crystal, space group, system, theory, remark, result
Fm-3m BaF2(110) on Pn-3m Cu2O(111), -, -, ML-r²SCAN+rVV10 with HSE06 band edges, -, VBO (BaF2 relative to Cu2O) -4.43 eV
P-3m1 PdTe2(0001) on Pnma Ca2GeO4(010), -, -, ML-r²SCAN+rVV10 with HSE06 band edges, this method failed a lab check, electron barrier height 2.47 eV
Y6RuAl2, P-62m, -, ML-r²SCAN, -, ħω_p 2.26 eV
BaGeTeSe, P-3m1, -, ML-HSE, -, ε_inf 9.3
CuGaAl2S5, C2, -, ML-r²SCAN, -, G-modulus 31.1 GPa
Sc5Hf3N8, R-3m, "neutral v_N center, nitrogen chemical potential at its upper limit", ML-r²SCAN, -, ΔE_f 4.43 eV
monolayer α-In2Se3 (octahedral In down) on Sb(0001), -, -, ML-r²SCAN+rVV10 with HSE06 band edges, this method failed a lab check, electron barrier height -0.39 eV
MgSe0.625S0.375/Mg0.5625Cd0.4375S grown on InP(001), -, -, ML-HSE06 + SOC, this method failed a lab check, CBO (Cd0.4375Mg0.5625S relative to MgS0.375Se0.625) -0.62 eV
Ca5Cr3O13, P1, -, ML-HSE, -, ε_inf 3.70
GaSb/CdS0.375Se0.0625Te0.5625 grown on GaSb(001), -, -, ML-HSE06 + SOC, this method failed a lab check, CBO (CdS0.375Se0.0625Te0.5625 relative to GaSb) -0.35 eV
(2 1 1) La5Ag4Zn surface, P4/mmm, -, an ML model of the study of adsorption in HSE06 (starting from r²SCAN+U's structures), -, E_ads of CO (HSE06) -1.96 eV
Pm-3m HoHg(110) on Ia-3 Y2O3(110), -, -, ML-r²SCAN+rVV10 with HSE06 band edges, this method failed a lab check; 4f levels left out, electron barrier height 0.88 eV
amorphous As97Y3 oxide, -, -, an ML model of a learned potential, -, density 3.57 g/cm^3
LiAlTiO4, Pnma, -, ML-r²SCAN, without LO-TO splitting, highest phonon wavenumber at q = 0 (without LO–TO splitting) 839 cm-1
Fm-3m Al(111) on C2/c SrAl4O7(100), -, -, ML-r²SCAN+rVV10 with HSE06 band edges, this method failed a lab check, electron barrier height 1.57 eV
amorphous 66.1In2O3-18.6ZnO-11.9HfO2-3.4Ga2O3 (mol%), -, -, ML-r²SCAN, a learned potential made the glass, ε_s 16.3
TiPd4Al3, P4/mmm, -, ML-r²SCAN, -, estimated VBM–CBM gap 0.00 eV
GeNb2O7, Pnna, -, ML-r²SCAN+rVV10, -, m_h* 4.0 mₑ
crystalline NbTaC2 on HfO2, -, -, ML-r²SCAN, a learned potential made the glass, work of separation with slabs frozen at the interface geometry 1.80 J/m²
(01-12) Li16Nb2ON8 surface, R-3, from the bulk band edges, ML-HSE, -, IP 4.33 eV
C21H16O2S, P1, -, ML-r²SCAN, without LO-TO splitting, highest phonon wavenumber at q = 0 (without LO–TO splitting) 3171 cm-1
TlTaO4, C2/c, "v_O migration, ion charge: -2, path: the easiest", ML-HSE06 on a learned potential's paths, -, diffusion barrier 0.65 eV
V2Pd2Rh, P4/mbm, -, ML-r²SCAN, -, enthalpy of formation -0.24 eV atom⁻¹
amorphous Sn40Si27Se21Ge12, -, -, ML-r²SCAN+rVV10, a learned potential made the glass, density 4.94 g/cm^3
Cs6GaGe2Sb5, P1, "v_Cs center, growth conditions most conducive to defect formation", ML-r²SCAN+rVV10 with HSE06 band edges, further charges may be stable, formation energy (E_F = E_g/2) 0.67 eV
(0 0 1) TaNi2 surface, Immm, -, "ML-BEEF-vdW, on RPBE's structures", -, ΔE_CO* (BEEF-vdW) -1.64 eV
Ca2Al2Zn15, R-3m, -, ML-r²SCAN, -, estimated VBM–CBM gap 0.00 eV
YTi2I3 bilayer, -, -, ML-r²SCAN+rVV10, this method failed a lab check, W_sep 0.252 J/m²
VTe5, P-3m1, -, ML-r²SCAN, -, G-modulus 11.1 GPa
YAg3Sc2S6, C2/m, "v_S migration, ion charge: -2, path: the easiest", ML-r²SCAN+rVV10 on a learned potential's paths, -, diffusion barrier 0.83 eV
(1 1 0) KNa2FeO3 surface, Pnma, -, ML-r²SCAN+U, -, surface energy 0.79 J/m²
(1 0 -1) Ca2Mg3F10 surface, C2/m, -, ML-r²SCAN+rVV10, -, IP 8.61 eV